Surrogate-model predictions for real and hypothetical materials

Formula  Symmetry  Functional  Daylight through a 10 nm film [%]
Au2InTb5  I4/mcm  ML-r2SCAN meta-GGA  35.8
Cu21Se15Zr2  I41  ML-r2SCAN meta-GGA  39.6
Ge16Ir4Sc3  I4/mmm  ML-r2SCAN meta-GGA  17.9
Mg4S2SbTh3  P-4m2  ML-r2SCAN meta-GGA  29.7
BiHf2  I4/mmm  ML-r2SCAN meta-GGA  21.1
HfMnSr  P4/nmm  ML-r2SCAN meta-GGA  35.4
Ag12HfPt10Zr  P42/nmc  ML-r2SCAN meta-GGA  21.9
NbTa2W5  I4/mmm  ML-r2SCAN meta-GGA  22.6
C15Hf12Ti2Zr  I4/m  ML-r2SCAN meta-GGA  31.7
Au4CaPd  F-43m  ML-r2SCAN meta-GGA  32.2
AlFe4La2Sc  P-3m1  ML-r2SCAN meta-GGA  24.5
InMgPdSc  Pmm2  ML-r2SCAN meta-GGA  31.8
CoPZr2  Cmcm  ML-r2SCAN meta-GGA  24.3
Gd3Mg10Tc4Zr  P3m1  ML-r2SCAN meta-GGA  23.2
Co4HfLa3  Cmmm  ML-r2SCAN meta-GGA  18.2
ScNiIr2O  P4/mmm  ML-r2SCAN meta-GGA  20.0
As6Si2Sr5  Pbam  ML-r²SCAN+rVV10  48.7
ZrTi2Nb  P-3m1  ML-r2SCAN meta-GGA  21.8
Ag4Ce3Sn4  Immm  ML-r2SCAN meta-GGA  24.8
Cu12Li2RhSr9  Pm  ML-r2SCAN meta-GGA  39.4
AgCoNNi2  P4/mmm  ML-r2SCAN meta-GGA  36.0
SrCa4InAg4Au2  Pm  ML-r2SCAN meta-GGA  37.8
InPd3Sc2Si4  P-4m2  ML-r2SCAN meta-GGA  22.2
Pt5ZnTe  P4/mmm  ML-r2SCAN meta-GGA  14.9
AgNi3Pd3Pt  Pm  ML-r2SCAN meta-GGA  23.5
In2AgGa  P42/m  ML-r2SCAN meta-GGA  14.4
ordered AuGa1.5Al0.5  P-4m2  ML-r2SCAN meta-GGA  24.3
CO2Pm3  C2/c  ML-r2SCAN meta-GGA  65.7
Al2NiAs  Cmcm  ML-r²SCAN+rVV10  20.8
Mo3NTc2  P4132  ML-r2SCAN meta-GGA  12.1
AgCa2Ge4Pd3  P-4m2  ML-r2SCAN meta-GGA  44.8
CoMnScSi2  I-4m2  ML-r2SCAN meta-GGA  27.8